Bi vacancy in Ba3Bi2 in R-3c was studied in ML-r²SCAN with HSE06 band edges (remark: further charges may be stable), where its E(0/1−) - E_VBM equals 1.30 eV.

Within ML-r2SCAN, a (112)-oriented Ga2Ir surface in Cmcm is found to have a work function Φ of 4.61 eV.

CdCu2GeTeS3 in Cm was studied in ML-r2SCAN, where its ε(0) equals 12.4.

Within ML-r2SCAN, ErCl2Sb in Fm-3m is found to have a shear modulus G of 11.7 GPa.

a (111)-oriented Ru2BaGe2 surface in Fddd was studied in ML-RPBE, where its DFT-RPBE CO adsorption energy equals -2.40 eV.

Mn3Zn6Fe2Se3O24 in P1 was studied in ML-r²SCAN+U (remark: without LO-TO splitting), where its highest phonon wavenumber at q = 0 (without LO–TO splitting) equals 783 1/cm.

a-HfO2 with a crystalline HfFeN2 metal gate was studied in ML-r2SCAN (remark: a learned potential made the glass; this method failed a lab check), where its EWF equals 3.83 eV.

Within ML-r²SCAN with HSE06 band edges, Mn replacing Zn in ZnBaO2 in P3_121 (remark: further charges may be stable) is found to have an E(1+/0) - E_VBM of 2.14 eV.